Estimates, from a fitted model

Input parameters for Li1.8Na1.2N: ML-estimated band gap = 1.43 eV
Input parameters for Ru1.63Mg1.37Sn0.9Ga0.1: ML-estimated polycrystalline shear modulus = 62 gigapascals
Input parameters for Ag2Rh: ML-estimated Debye characteristic temperature = 229 K
Input parameters for Cl2P2Tb: ML-estimated modulus of compression = 37.6 GPa
Input parameters for K4P2O7: ML-estimated Young's modulus = 40.5 GPa
Input parameters for LaSeCl: ML-estimated highest zone-center phonon frequency = 236 cm⁻¹
Input parameters for EuFeS3 (Pnma, No. 62): ML-estimated thermal conductivity λ = 3.86 W/(m K)
Input parameters for FeH2WO5: ML-estimated formation enthalpy = -1.65 eV/at.